Machine-learning estimates, not calculations

ML-estimated hybrid DFT (HSE06) predicts that As_{Hf}–Nᵢ in monoclinic hafnium oxide has a complex binding energy for E_F at midgap (positive = bound) of 1.36 eV.